Surrogate-model predictions

* tetragonal stannous oxide, N<sub>i</sub> diffusion, charge state -3: surrogate DFT (r2SCAN) migration barrier 1.29 eV
* Si3N4 (P63/m), Be migration by the interstitial mechanism, β-phase, charge 0: estimated hybrid DFT (HSE06) migration barrier 0.6 eV
* zinc-blende ZnSe, Sb<sub>i</sub> diffusion, charge state +2: ML-DFT (r2SCAN) migration barrier 0.82 eV
* bulk 2H-molybdenum disulphide, Cl<sub>i</sub> diffusion, charge state +1: ML-estimated DFT (r2SCAN) migration barrier 0.71 eV
* zinc-blende aluminum arsenide, tungsten–vacancy pair moving on the aluminum sublattice, charge state -2: surrogate DFT (r2SCAN) migration barrier 2.25 eV
* tetragonal zirconium dioxide, Ta<sub>i</sub> diffusion, charge state +2: surrogate hybrid DFT (HSE06) migration barrier 2.14 eV
* diamond-cubic carbon, lutetium–vacancy pair moving on the carbon sublattice, charge state +1: surrogate DFT (r2SCAN) migration barrier 9.68 eV
* zinc-blende boron nitride, lanthanum–vacancy pair moving on the boron sublattice, charge state -3: ML-estimated hybrid DFT (HSE06) migration barrier 4.06 eV
* wurtzite zinc(II) oxide, Fe<sub>i</sub> diffusion, charge state +3: surrogate DFT (r2SCAN) migration barrier 0.92 eV
* 3C-silicon carbide, molybdenum–vacancy pair moving on the carbon sublattice, charge state +3: estimated hybrid DFT (HSE06) migration barrier 5.57 eV
* monoclinic hafnia, Br<sub>i</sub> diffusion, charge state +3: ML-predicted DFT (r2SCAN) migration barrier 2.67 eV
* bixbyite yttria, Ga<sub>i</sub> diffusion, charge state -1: surrogate hybrid DFT (HSE06) migration barrier 0.99 eV
* GaSb (F-43m), Ti migration by the vacancy mechanism, zinc-blende, on Ga's site, paired with a vacancy of Ga, charge -4: ML-estimated hybrid DFT (HSE06) migration barrier 2.18 eV
* Al2O3 (R-3c), Si migration by the vacancy mechanism, corundum, on O's site, paired with a vacancy of O, charge 0: ML-predicted hybrid DFT (HSE06) migration barrier 3.6 eV
* rutile stannic oxide, Pd<sub>i</sub> diffusion, charge state 0: ML-predicted DFT (r2SCAN) migration barrier 0.34 eV
* α-quartz silicon dioxide, C<sub>i</sub> diffusion, charge state -2: ML-predicted DFT (r2SCAN) migration barrier 2.16 eV